These calculated values have been blurred a little, so none is exact

When the C_Ga-C_Ga pair in hexagonal GaN is calculated with approximate HSE06, the transition level below conduction band (+1/0) is 0.5 eV.